Machine-learning estimates, not calculations

With surrogate HSE06, we obtain for a complex of lutetium replacing a scandium atom and magnesium substituting for scandium in bixbyite Sc2O3 (remark: shallow levels aren't counted) a ε(0/-1) above the valence band maximum of 0.75 eV.

With ML-HSE06, we obtain for interstitial Ni diffusion in MoS2 [P63/mmc] (bulk 2H, charge +1) a migration barrier of 0.64 eV.

With surrogate HSE06, we obtain for one Sc atom in place of a host Al atom in the first coordination shell of an extra C atom between lattice sites in α-Al2O3 (remark: shallow levels aren't counted) a (-1/-2) level measured from the valence band maximum of 5.45 eV.

With surrogate HSE06, we obtain for a single N atom replacing O and P occupying one O site on neighbouring sites in HfZrO4 [Pc] (an ordered alloy) (remark: shallow levels aren't counted) a (+2/0) level measured from the valence band maximum of 2.95 eV.

With surrogate HSE06, we obtain for Nb on Zr's site next to interstitial Cl in monoclinic ZrO2 a binding energy of the complex formed via Nb_Zr(0) + Cl_i(-1) → Nb_Zr–Cl_i(-1) of 0.37 eV.

Calculations on Se in place of one Si atom next to a Be interstitial in diamond cubic Si [Fd-3m] with surrogate HSE06 (remark: shallow levels aren't counted) yield a thermodynamic +2/+1 level above the valence band of 0.56 eV.

With ML-DFT-HSE06, we obtain for a vanadium interstitial defect paired with a selenium-on-oxygen substitution in m-hafnium dioxide (remark: shallow levels aren't counted) an E(+/0) - E<sub>VBM</sub> of 4.02 eV.

Calculations on Ga on Mg's site next to Ge on Mg's site in rock-salt MgO with ML-estimated HSE06 (remark: shallow levels aren't counted) yield a thermodynamic charge transition level (+1/-1) from the valence band of 5.45 eV.

Calculations on a nearest-neighbor pair of Ti substituting for C and As replacing a Si atom in 4H-SiC with ML-HSE06 yield a pair binding energy at total charge +1 of 0.68 eV.

With ML-estimated HSE06, we obtain for the Fe-on-Zn substitution directly beside S occupying one O site in B4 ZnO a stabilization energy of the pair in Fe_Zn(0) + S_O(0) → Fe_Zn–S_O(0) of 0.12 eV.

Calculations on a nearest-neighbor pair of a V_N vacancy and a Se_N substitution in wurtzite GaN with surrogate HSE06 yield a binding energy for E_F pinned at mid-gap of -0.11 eV.

With estimated HSE06, we obtain for an interstitial H atom and Hf on the Sn sublattice on neighbouring sites in rutile SnO2 a binding energy of the +1 complex of 0.15 eV.